# Output of a DFT surrogate for materials that may not exist (not calculations)

Calculations on AuPdAs2 in P-3m1 with ML-DFT (r2SCAN) yield an interband ε2 (0.75 eV) of 50.0.

Calculations on ZnAl3 in C2/m with ML-DFT (r2SCAN) yield an interband ε2 (0.75 eV) of 71.

Calculations on CoLiSi in F-43m with ML-DFT (r2SCAN) yield an interband ε2 (0.75 eV) of 34.6.

Calculations on Tl3F in Cmcm with ML-DFT (r2SCAN) yield an interband ε2 (0.75 eV) of 8.3.